Machine-learning estimates, not calculations

| Formula | Symmetry | Case | Method | Result |
|---|---|---|---|---|
| 4H-SiC | P63mc | S on Si's site next to vanadium (V, which isn't a vacancy) on Si's site | surrogate HSE06 | E_b (isolated defects minus complex) for (S_Si-vanadium_Si)^{2+} formed from S_Si^{2+} + vanadium_Si^{0} 0.25 eV |
| monoclinic HfO2 | P21/c | Co_i–Sc_Hf complex | surrogate HSE06 | E_b (isolated defects minus complex) for neutral defects 4.03 eV |
| zincite (ZnO) | - | H_i–Cr_i complex | ML-estimated HSE06 | E_b (isolated defects minus complex) for Fermi level at the valence band maximum -1.21 eV |
| monoclinic HfZrO4 | Pc | Vac_Hf–Vac_Hf complex, an ordered alloy | ML-HSE06 | E_b (isolated defects minus complex) for neutral defects 1.47 eV |
| anatase TiO2 | I41/amd | interstitial Cl next to interstitial Na | ML-HSE06 | E_b (isolated defects minus complex) for (Cl_i-Na_i)^{+} formed from Cl_i^{0} + Na_i^{+} 0.15 eV |
| zinc-blende InP | - | O_P–Ag_In complex | ML-predicted HSE06 | E_b (isolated defects minus complex) for (Ag_In-O_P)^{-} formed from Ag_In^{2-} + O_P^{+} 1.26 eV |
| cuprite Cu2O | - | Na_Cu–C_O complex | ML-predicted HSE06 | E_b (isolated defects minus complex) for (C_O-Na_Cu)^{0} formed from C_O^{0} + Na_Cu^{0} -0.16 eV |
| orthorhombic Si2N2O | Cmc21 | Ti_Si–Cd_Si complex | estimated HSE06 | E_b (isolated defects minus complex) for neutral defects 0.58 eV |
| zinc-blende GaAs | F-43m | O_As–Ge_Ga complex | estimated HSE06 | E_b (isolated defects minus complex) for (Ge_Ga-O_As)^{2+} formed from Ge_Ga^{+} + O_As^{+} -0.28 eV |
| zinc-blende SiGe | F-43m | N_i–Al_Ge complex, an ordered alloy | ML-predicted HSE06 | E_b (isolated defects minus complex) for (Al_Ge-N_i)^{-} formed from Al_Ge^{-} + N_i^{0} 0.45 eV |
| rhombohedral LaAlO3 | R-3c | Cr_i–F_O complex | surrogate HSE06 | E_b (isolated defects minus complex) for (F_O-Cr_i)^{0} formed from F_O^{+} + Cr_i^{-} 0.48 eV |
| alpha-Al2O3 | R-3c | Si on Al's site next to interstitial Li | ML-estimated HSE06 | E_b (isolated defects minus complex) for (Si_Al-Li_i)^{2+} formed from Si_Al^{+} + Li_i^{+} -0.36 eV |
| α-quartz GeO2 | P3121 | Lu on Ge's site next to S on O's site | estimated HSE06 | E_b (isolated defects minus complex) for (Lu_Ge-S_O)^{0} formed from Lu_Ge^{0} + S_O^{0} 1.44 eV |
| c-Si | - | defect pair of an interstitial vanadium atom and a substitutional bismuth dopant | ML-HSE06 | E_b (isolated defects minus complex) for (Bi_Si-vanadium_i)^{2+} formed from Bi_Si^{+} + vanadium_i^{+} -0.15 eV |
| cubic In2O3 | - | H_i–Be_i complex | estimated HSE06 | E_b (isolated defects minus complex) for (Be_i-H_i)^{+} formed from Be_i^{2+} + H_i^{+} + 2 e⁻ -0.23 eV |
| wurtzite AlN | - | Mn_Al–Ge_Al complex | ML-predicted HSE06 | E_b (isolated defects minus complex) for (Ge_Al-Mn_Al)^{0} formed from Ge_Al^{+} + Mn_Al^{-} 0.6 eV |
| zinc-blende ZnSe | F-43m | Li_Zn–C_Se complex | ML-estimated HSE06 | E_b (isolated defects minus complex) for neutral defects 0.47 eV |
| monoclinic InGaZnO4 | P2/m | Hf_In–Be_In complex, an ordered alloy | ML-estimated HSE06 | E_b (isolated defects minus complex) for (Be_In-Hf_In)^{0} formed from Be_In^{-} + Hf_In^{+} 0.5 eV |
| zinc-blende AlAs | - | Te_As–La_Al complex | estimated HSE06 | E_b (isolated defects minus complex) for (La_Al-Te_As)^{+} formed from La_Al^{0} + Te_As^{+} 0.07 eV |
| monoclinic Ga2O3 | - | Mn_i–F_O complex | surrogate HSE06 | E_b (isolated defects minus complex) for (F_O-Mn_i)^{3+} formed from F_O^{+} + Mn_i^{2+} -0.84 eV |
| wurtzite GaN | - | N_i–Be_i complex | ML-predicted HSE06 | E_b (isolated defects minus complex) for (Be_i-N_i)^{2+} formed from Be_i^{2+} + N_i^{0} 1.01 eV |
| cubic Sc2O3 | - | Ti_Sc–Sc_O complex | ML-predicted HSE06 | E_b (isolated defects minus complex) for (Sc_O-Ti_Sc)^{-} formed from Sc_O^{-} + Ti_Sc^{0} 1.46 eV |
| diamond-cubic Ge | Fd-3m | As on Ge's site next to Te on Ge's site | estimated HSE06 | E_b (isolated defects minus complex) for (As_Ge-Te_Ge)^{3+} formed from As_Ge^{+} + Te_Ge^{2+} -0.86 eV |
| h-BN | P63/mmc | Vac_B–Nb_B complex | ML-HSE06 | E_b (isolated defects minus complex) for neutral defects 5.17 eV |
| quartz (SiO2) | P3221 | Vac_Si–Al_Si complex | surrogate HSE06 | E_b (isolated defects minus complex) for (Al_Si-Vac_Si)^{2-} formed from Al_Si^{-} + Vac_Si^{-} 0.69 eV |
| HfSiO4 | I41/amd | Sn on Si's site next to interstitial Cu | ML-predicted HSE06 | E_b (isolated defects minus complex) for neutral defects 1.08 eV |
| hexagonal La2O3 | P-3m1 | Co_i–Y_La complex | surrogate HSE06 | E_b (isolated defects minus complex) for (Y_La-Co_i)^{-} formed from Y_La^{0} + Co_i^{-} 0.29 eV |
| CuAu-type InGaAs2 | - | Sn_Ga–Al_In complex, an ordered alloy | surrogate HSE06 | E_b (isolated defects minus complex) for (Al_In-Sn_Ga)^{+} formed from Al_In^{0} + Sn_Ga^{+} 0 eV |
| 3C-GaP | - | Li_i–Na_Ga complex | estimated HSE06 | E_b (isolated defects minus complex) for (Na_Ga-Li_i)^{0} formed from Na_Ga^{-} + Li_i^{+} 0.71 eV |